Predictions of a model fitted to DFT.

Q: What does ML-r²SCAN give for B2 RhZr?
A: The interband ε2 (0.5 eV) is 31.5.

Q: What does ML-r2SCAN+rVV10 shifted to the HSE06 gap give for C9H10AgNO3 (space group P21, No. 4)?
A: The estimated onset above band gap is 0.107 eV.

Task: estimate the ML-r2SCAN shifted to the HSE06 gap+SOC result for Li6TeO6 (space group P3m1, No. 156).
Answer: refractive index at 589 nm (across c) 1.72

Task: estimate the ML-r²SCAN result for NiSc3Si3 (space group Pnma, No. 62).
Answer: largest atomic moment 0.122 μB

Task: estimate the ML-r²SCAN result for Lu2TlO4 (space group P4/nmm, No. 129).
Answer: elastic constant (C13) 72 GPa

Q: What does ML-r2SCAN+U shifted to the HSE06 gap give for ScMoF5 (space group P21/c)?
A: The direct absorption at 589 nm is 0.0 per μm.

Q: What does ML-r²SCAN give for AlZnNi4Zr2 (space group P-3m1, No. 164)?
A: The daylight through a 10 nm film is 27.8 %.

Q: What does ML-r2SCAN shifted to the HSE06 gap give for Nb2CaSr2O8 (space group R-3m, No. 166)?
A: The birefringence at long wavelengths is 0.037.